Throughout this document, values are a machine-learned model's estimates of what the named functional would produce, not calculations or measurements. Some random noise has been added.

With ML-r2SCAN, the interface segregation energy (lowest-energy interface site minus semiconductor bulk site) for one Nb atom in an interstitial position in the interfacial region of TaGe2/Si(110) (remark: an idealized interface) is -2.3 eV.
Within ML-r2SCAN, the energy of segregation (dopant at the optimal interface site minus dopant in the semiconductor) for interstitial Zn at the buried interface of Mo3Si-covered Si(111) (remark: an idealized interface) comes to -0.6 eV.
The ML-r2SCAN prediction for the segregation energy per dopant atom of the Bi-on-Si substitution placed at the NiGa (CsCl type)-on-SiGe(001) interface (remark: an idealized interface) is -1.6 eV.
Estimated segregation energy for the WNi4 (relaxed from COD 1523560)/Ge(111) heterointerface hosting substitutional In on the Ge site (remark: an idealized interface) (ML-r2SCAN): -0.6 eV.
